## trigonal NiSbAsO₆ (P3̄1c, no. 163), calculated at 300 K
ML-r²SCAN+U results
lattice thermal conductivity: 13.8 W/(m K)

## MgGaSe2S (P1), at 300 K
ML-DFT-r2SCAN results
lattice thermal conductivity: 4.7 W/(m K)

## triclinic Nd₂AlO₄(NO₃) (P1̄, no. 2), calculated at 300 K
ML-DFT-r2SCAN results
lattice thermal conductivity: 2.77 W/(m K)

## Ba2N2Te (C2/c), at 300 K
ML-DFT-r2SCAN results
lattice thermal conductivity: 1.59 W/(m K)